Machine-learning estimates, not calculations

[ML-estimated r²SCAN+rVV10] Dy(0001)/Ti₈C₅(0001) interface: ideal work of separation = 3.45 J m⁻²
[ML-estimated r²SCAN+rVV10] TiNiSn(100)/MgRh₂O₄(100) interface: ideal work of separation = 4.33 J m⁻²
[ML-estimated r²SCAN+rVV10] LiF(100)/SrS(100) interface: ideal work of separation = 0.39 J m⁻²
[ML-estimated r²SCAN+rVV10] CoSi(100)/K₂O(110) interface (remark: this method failed a lab check: work of separation): ideal work of separation = 1.27 J m⁻²
[ML-estimated r²SCAN+rVV10] LaCuOSe(102)/NbFeSb(110) interface: ideal work of separation = 1.42 J m⁻²
[ML-estimated r²SCAN+rVV10] Ni₃N(112̄1)/Ni₂Ge(100) interface: ideal work of separation = 3.2 J m⁻²
[ML-estimated r²SCAN+rVV10] V₃S(110)/cubic GaN(100) interface (remark: this method failed a lab check: work of separation): ideal work of separation = 4.32 J m⁻²
[ML-estimated r²SCAN+rVV10] Pm-3m YPd3(111) on Pbam Ca2SnO4(010) (remark: this method failed a lab check: work of separation): ideal work of separation = 2.12 J m⁻²
[ML-estimated r²SCAN+rVV10] LuRh₂(100)/Ir(100) interface: ideal work of separation = 5.09 J m⁻²
[ML-estimated r²SCAN+rVV10] I4/mcm Zr2Ni(101) on Fd-3m YNi2(100): ideal work of separation = 3.6 J m⁻²
[ML-estimated r²SCAN+rVV10] P63/mmc Ho(10-10) on Pnma PtGe(101): ideal work of separation = 3.74 J m⁻²
[ML-estimated r²SCAN+rVV10] NbPd₃(101)/Li₃Sb(111) interface (remark: this method failed a lab check: work of separation): ideal work of separation = 1.81 J m⁻²
[ML-estimated r²SCAN+rVV10] Ag(001)/MnP-type NiSi(011) (remark: this method has passed no lab check, and failed one on pairs that react): ideal work of separation = 2.21 J m⁻²
[ML-estimated r²SCAN+rVV10] InP(111)B/KYS₂(0001) interface: ideal work of separation = 0.59 J m⁻²
[ML-estimated r²SCAN+rVV10] Al(111)/Tc(101̄1) interface: ideal work of separation = 4.76 J m⁻²
[ML-estimated r²SCAN+rVV10] YPt₃(100)/Ti₂AlN(0001) interface: ideal work of separation = 5.77 J m⁻²
[ML-estimated r²SCAN+rVV10] PdCu₃(111)/MoSe₂(0001) interface (remark: this method failed a lab check: work of separation): ideal work of separation = 1.01 J m⁻²
[ML-estimated r²SCAN+rVV10] Tm(0001)/Os(0001) interface: ideal work of separation = 4.39 J m⁻²
[ML-estimated r²SCAN+rVV10] TiGa₃(101)/CuAl₂(211) interface: ideal work of separation = 2.6 J m⁻²
[ML-estimated r²SCAN+rVV10] Be(0001) on ZrC(001) (rock salt structure) (remark: this method has passed no lab check, and failed one on pairs that react): ideal work of separation = 2.3 J m⁻²
[ML-estimated r²SCAN+rVV10] β-Co(100)/YCu₅(0001) interface: ideal work of separation = 3.87 J m⁻²
[ML-estimated r²SCAN+rVV10] CaCrO₄(110)/Be₂C(111) interface: ideal work of separation = 1.17 J m⁻²
[ML-estimated r²SCAN+rVV10] Mo₃B₂(201)/SrMg(100) interface: ideal work of separation = 2.43 J m⁻²
[ML-estimated r²SCAN+rVV10] Ni(001)/Sn-terminated 211 MAX-type Ti₂SnC(0001) (remark: this method has passed no lab check, and failed one on pairs that react): ideal work of separation = 3.62 J m⁻²